Estimates for ideal, clean interfaces

| Crystal | Functional | Remark | Result |
|---|---|---|---|
| tetragonal ZrSiS(001)/cubic RbCl(110) junction | estimated r2SCAN+rVV10 | this method failed a lab check: work of separation | work of interfacial separation 0.24 J m⁻² |
| Mg-terminated MgB2(0001)/Au(111) interface | estimated r2SCAN+rVV10 | this method has passed no lab check, and failed one on pairs that react | work of separation (WoS) 3.03 J m⁻² |
| LaOBr(001)/Sr(111) interface | estimated r2SCAN+rVV10 | this method failed a lab check: a work of adhesion's change between two substrates | work of separation (WoS) 0.4 J m⁻² |
| trigonal Ti2O(0001)/cubic ZrRu(111) junction | estimated r2SCAN+rVV10 | - | work of interfacial separation 4.96 J m⁻² |
| cubic Sc2O3(100)/cubic PbTe(100) junction | estimated r2SCAN+rVV10 | - | work of interfacial separation 0.96 J m⁻² |
| body-centered tetragonal In(101)/cubic Sr3SnO(110) junction | estimated r2SCAN+rVV10 | - | work of interfacial separation 1.15 J m⁻² |
| orthorhombic Ru2Si(001)/orthorhombic Ti6Ge5(010) junction | estimated r2SCAN+rVV10 | - | work of interfacial separation 4.26 J m⁻² |
| trigonal Sc2C(0001)/xenotime TbPO4(110) junction | estimated r2SCAN+rVV10 | this method failed a lab check: work of separation | work of interfacial separation 2.05 J m⁻² |
| YTaO4(010)/Al3Sc(111) interface | estimated r2SCAN+rVV10 | this method failed a lab check: a work of adhesion's change between two substrates | work of separation (WoS) 0.97 J m⁻² |
| bcc V(110)/cubic ScS(100) junction | estimated r2SCAN+rVV10 | - | work of interfacial separation 2.42 J m⁻² |
| P-6m2 ZrTe(10-10) on Pm-3m Ca3SnO(110) | estimated r2SCAN+rVV10 | this method failed a lab check: work of separation | work of interfacial separation 0.83 J m⁻² |
| orthorhombic BaZnF4(110)/trigonal Si3N4(10-10) junction | estimated r2SCAN+rVV10 | - | work of interfacial separation 1.94 J m⁻² |
| hexagonal Ti2InN(10-10)/cubic SnTe(100) junction | estimated r2SCAN+rVV10 | this method failed a lab check: work of separation | work of interfacial separation 0.75 J m⁻² |
| cubic ScPd3(100)/cubic YSe(100) junction | estimated r2SCAN+rVV10 | - | work of interfacial separation 2.53 J m⁻² |
| P6/mmm YCu5(10-10) on I4/mcm Zr2Si(101) | estimated r2SCAN+rVV10 | - | work of interfacial separation 3.1 J m⁻² |
| Fm-3m Rh(110) on Fm-3m LaN(100) | estimated r2SCAN+rVV10 | this method failed a lab check: work of separation | work of interfacial separation 3.19 J m⁻² |
| Sr-terminated SrZrO3(101)/Ni(111) interface | estimated r2SCAN+rVV10 | this method failed a lab check: a work of adhesion's change between two substrates | work of separation (WoS) 1.41 J m⁻² |
| I4/mmm Th2N2Te(101) on Pnma PbBr2(001) | estimated r2SCAN+rVV10 | - | work of interfacial separation 0.64 J m⁻² |
| fcc Al(111)/orthorhombic Ni3B(010) junction | estimated r2SCAN+rVV10 | - | work of interfacial separation 4.61 J m⁻² |
| pyrochlore Bi2Ru2O7(111)/cubic DyH2(111) junction | estimated r2SCAN+rVV10 | - | work of interfacial separation 3.57 J m⁻² |
| orthorhombic PtGe2(110)/orthorhombic V2MoO8(010) junction | estimated r2SCAN+rVV10 | this method failed a lab check: work of separation | work of interfacial separation 1.23 J m⁻² |
| tetragonal TiSb2(110)/NiAs-type RhTe(10-10) junction | estimated r2SCAN+rVV10 | - | work of interfacial separation 1.52 J m⁻² |
| Pd(001) on Mo2B(101) (CuAl2 structure) | estimated r2SCAN+rVV10 | this method has passed no lab check, and failed one on pairs that react | work of separation (WoS) 4.82 J m⁻² |
| hexagonal BaAg5(10-10)/hexagonal MgB2(10-11) junction | estimated r2SCAN+rVV10 | - | work of interfacial separation 1.56 J m⁻² |